Surrogate-model predictions

Calculations on Y2BiO2 (001) on top of Sb2Te3 (0001) with surrogate r2SCAN+rVV10 (remark: this method failed a lab check: work of separation) yield a work of separation W_sep of 2.1 J/m2. With surrogate r2SCAN+rVV10, we obtain for Fm-3m NbN(100) on F-43m InAs(110) (remark: this method failed a lab check: work of separation) a work of separation W_sep of 1 J/m2. With surrogate r2SCAN+rVV10, we obtain for Cu (100) on top of NiAs (10-10) a work of separation W_sep of 2.3 J/m2. Calculations on LiZnN (110) on top of PbS (110) with surrogate r2SCAN+rVV10 yield a work of separation W_sep of 1 J/m2. With surrogate r2SCAN+rVV10, we obtain for TbAsO4 (110) on top of PtS (110) a work of separation W_sep of 0.7 J/m2. With surrogate r2SCAN+rVV10, we obtain for Fm-3m Th(110) on Fd-3m Si(100) (remark: this method failed a lab check: work of separation) a work of separation W_sep of 3 J/m2. With surrogate r2SCAN+rVV10, we obtain for F-43m AlSb(111)B on P63/mmc BN(0001) a work of separation W_sep of 0.3 J/m2. Calculations on MnGa (001) on top of VTc (110) with surrogate r2SCAN+rVV10 yield a work of separation W_sep of 4.5 J/m2.